# Approximate values from a learned model for known or invented materials (not calculations)

La12 Ni8 Sb1 Te3 (C2/m) | ML-DFT-r2SCAN (remark: without LO-TO splitting) | ω$_{max}$(Γ): 180 cm-1
Ca1 Ge2 O5 (Imm2) | ML-DFT-r2SCAN (remark: without LO-TO splitting) | ω$_{max}$(Γ): 859 cm-1
As2 Ga1 Y1 (I$\bar{4}$2d) | ML-r²SCAN+rVV10 (remark: without LO-TO splitting) | ω$_{max}$(Γ): 241 cm-1
disodium dimolybdate (Cmce) | ML-DFT-r2SCAN (remark: without LO-TO splitting) | ω$_{max}$(Γ): 980 cm-1
F1 O2 Sb1 Zn1 (P2$_1$/m) | ML-DFT-r2SCAN (remark: without LO-TO splitting) | ω$_{max}$(Γ): 685 cm-1
H6 In3 O14 Sb2 Y1 (Pnn2) | ML-DFT-r2SCAN (remark: without LO-TO splitting) | ω$_{max}$(Γ): 3495 cm-1
Ca2FeMo2ClO6 (P4/nmm) | ML-r²SCAN+rVV10 (remark: without LO-TO splitting) | ω$_{max}$(Γ): 747 cm-1
LiSrAl2N3 (P63/mmc) | ML-DFT-r2SCAN (remark: without LO-TO splitting) | ω$_{max}$(Γ): 815 cm-1
Cl5 Nb3 O2 (Pnnm) | ML-DFT-r2SCAN (remark: without LO-TO splitting) | ω$_{max}$(Γ): 635 cm-1
LaMoGe3 (P63/mmc) | ML-DFT-r2SCAN (remark: without LO-TO splitting) | ω$_{max}$(Γ): 276 cm-1
Li36 Mn1 Ni2 O21 (P2$_1$/c) | ML-r²SCAN+U (remark: without LO-TO splitting) | ω$_{max}$(Γ): 719 cm-1
YSr$_2$O$_4$·2H$_2$O (P2$_1$/c) | ML-r²SCAN+rVV10 (remark: without LO-TO splitting) | ω$_{max}$(Γ): 3775 cm-1